Estimates, from a fitted model

Table. ML-estimated thermal conductivity k [W/(m K)].
Li4Ag8SnGeSe10: 0.392
La0.3Sr0.7CuSeO [P4/nmm]: 1.71
TbFeBi: 2.51
Cd2AgInS4: 2.00
PPtN [Pnma]: 32.2
MnSn2Te4 [R-3m]: 0.88
CuBiZrCl2 [Cmcm]: 1.23
Cu2NiZr6 [P-62m]: 8.8